Q: What does ML-r2SCAN+rVV10 with HSE06 band edges give for Cd-site In in Cd2HgTe3 (space group No. 36) (in the growth limit that most favours this defect) (remark: further charges may be stable)?
A: The ΔEf(q = +1) with the Fermi energy at the VBM is -0.6 eV.

Task: estimate the ML-hybrid DFT (HSE06) result for Na2O3Sn (space group No. 221).
Answer: predicted smallest direct gap 3.8 eV

Q: What does ML-DFT (r2SCAN) give for ordered Sr0.8Ca1.2TcNi (space group No. 8)?
A: The largest magnetic moment from the spin density integrated over an atomic sphere is 0.5 μB.

Q: What does ML-DFT (r2SCAN) give for a neutral As vacancy in GaAsS3 (space group Cmc21) (As-rich)?
A: The formation energy before relaxation is 3.9 eV.